Task: estimate the ML-DFT (r2SCAN) result for Tm2MgSi2 (space group P4/mbm).
Answer: elastic modulus c66 78.6 GPa

Q: What does ML-DFT (r2SCAN) give for orthorhombic AgMg8Sn2 (space group Immm, #71)?
A: The elastic modulus c66 is 21.4 GPa.

Task: estimate the ML-DFT (r2SCAN) result for monoclinic Au7Ti5 (space group C2/m, #12).
Answer: elastic modulus c66 74.7 GPa

Q: What does ML-DFT (r2SCAN) give for tetragonal ordered Ta1.5Nb0.5Mo (space group P4/mmm, #123)?
A: The elastic modulus c66 is 43.1 GPa.

Q: What does ML-DFT (r2SCAN) give for orthorhombic ordered Ti4Si0.25Ge0.75Ni3 (space group Pmm2, #25)?
A: The elastic modulus c66 is 71.8 GPa.

Task: estimate the ML-DFT (r2SCAN) result for triclinic C10H12N2O11S2U (space group P-1, #2).
Answer: elastic modulus c66 9.9 GPa

Q: What does ML-r2SCAN+rVV10 give for monoclinic CdCu2PoSe3Sn (space group Cm, #8)?
A: The elastic modulus c66 is 10.0 GPa.

Task: estimate the ML-DFT (r2SCAN) result for monoclinic Si5Te4 (space group P2_1/c, #14).
Answer: elastic modulus c66 14.7 GPa

Task: estimate the ML-DFT (r2SCAN) result for tetragonal AuBaCo2Si (space group I4mm, #107).
Answer: elastic modulus c66 37.4 GPa

Q: What does ML-DFT (r2SCAN) give for monoclinic Cr4V11 (space group C2/m, #12)?
A: The elastic modulus c66 is 37.3 GPa.

Q: What does ML-DFT (r2SCAN) give for tetragonal CaGa2O2 (space group I4/mmm, #139)?
A: The elastic modulus c66 is 45.0 GPa.

Task: estimate the ML-DFT (r2SCAN) result for K2NiIn8 (space group P4/mmm).
Answer: elastic modulus c66 20.2 GPa

Task: estimate the ML-DFT (r2SCAN) result for HfZrRh (space group I4mm).
Answer: elastic modulus c66 61.2 GPa

Q: What does ML-DFT (r2SCAN) give for monoclinic Bi2Ca2O2S3 (space group C2/m, #12)?
A: The elastic modulus c66 is 24.8 GPa.

Q: What does ML-DFT (r2SCAN) give for orthorhombic PdPt7RuSi (space group Cmcm, #63)?
A: The elastic modulus c66 is 100.3 GPa.

Q: What does ML-r2SCAN+rVV10 give for orthorhombic RbSe3Ta (space group Pnma, #62)?
A: The elastic modulus c66 is 12.6 GPa.

Q: What does ML-DFT (r2SCAN) give for tetragonal B2Ta2Zr (space group P4/mbm, #127)?
A: The elastic modulus c66 is 150.9 GPa.

Q: What does ML-DFT (r2SCAN) give for tetragonal AlLa8Ti5 (space group I-4, #82)?
A: The elastic modulus c66 is 19.4 GPa.

Task: estimate the ML-DFT (r2SCAN) result for ZnAgIn2 (space group Cmcm).
Answer: elastic modulus c66 13.0 GPa

Task: estimate the ML-DFT (r2SCAN) result for Sc4SSe3 (space group Cmmm).
Answer: elastic modulus c66 30.3 GPa

Task: estimate the ML-DFT (r2SCAN) result for orthorhombic Eu3Ga2Ru4 (space group Ibam, #72).
Answer: elastic modulus c66 32.0 GPa

Q: What does ML-r2SCAN+U give for triclinic Cr2Ge6O24TiV3 (space group P1, #1)?
A: The elastic modulus c66 is 72.0 GPa.

Q: What does ML-DFT (r2SCAN) give for tetragonal Hf2Si2Zr (space group P4/mbm, #127)?
A: The elastic modulus c66 is 90.6 GPa.

Task: estimate the ML-DFT (r2SCAN) result for monoclinic As2Ba4Se (space group Cc, #9).
Answer: elastic modulus c66 17.2 GPa

Task: estimate the ML-DFT (r2SCAN) result for monoclinic Ir3Mo7 (space group C2/m, #12).
Answer: elastic modulus c66 150.4 GPa

Q: What does ML-DFT (r2SCAN) give for monoclinic Al2La3Ti4 (space group C2/m, #12)?
A: The elastic modulus c66 is 38.3 GPa.

Task: estimate the ML-DFT (r2SCAN) result for tetragonal AlSeU (space group P4/nmm, #129).
Answer: elastic modulus c66 66.3 GPa

Q: What does ML-r2SCAN+U give for monoclinic Cd2F8Os (space group C2/m, #12)?
A: The elastic modulus c66 is 12.7 GPa.

Task: estimate the ML-DFT (r2SCAN) result for orthorhombic Al3Ga2Pd3Zr2 (space group Cmc2_1, #36).
Answer: elastic modulus c66 63.5 GPa

Q: What does ML-DFT (r2SCAN) give for S2MnPt4Si3 (space group Cmcm)?
A: The elastic modulus c66 is 40.5 GPa.

Q: What does ML-r2SCAN+rVV10 give for Ba2ZnS5 (space group Pnma)?
A: The elastic modulus c66 is 24.6 GPa.

Q: What does ML-DFT (r2SCAN) give for KCr5Se8 (space group C2/m)?
A: The elastic modulus c66 is 31.6 GPa.